A fitted model's guesses for real and hypothetical materials (not simulated directly)

formula, space group, system, theory, remark, result
(100) Ag1 Al2 Cu1 S4 surface, "I4̄, no. 82", from the bulk band edges, ML-r2SCAN meta-GGA, -, ionization potential 6.12 eV
Hf2Y2C3, C2/c, -, ML-r2SCAN meta-GGA, -, shear modulus 93 GPa
(010) C₂₄H₁₈N₆ surface, "P1̄, no. 2", -, ML-r2SCAN+rVV10, -, ionization potential 5.33 eV
(100) Ru2 Sn1 Ti1 surface, "P4/mmm, no. 123", -, ML-r2SCAN meta-GGA, -, specific surface energy 2.27 J m-2
amorphous B40Y33Ni27 oxide, -, -, ML-r2SCAN meta-GGA, a learned potential made the glass, ε(0) 11.4
(001) Ba2 Mg1 O14 Se4 Sn1 surface, "P2₁2₁2₁, no. 19", -, ML-r2SCAN meta-GGA, -, specific surface energy 0.47 J m-2
(001) Mn4 Ni15 Rb1 surface, "P4/mmm, no. 123", -, ML-RPBE, -, DFT (RPBE) adsorption energy for H* -0.08 eV
(112̄0) Bi3 Cr1 Se6 surface, "P312, no. 149", from the bulk band edges, ML-r2SCAN+rVV10, -, ionization potential 5.14 eV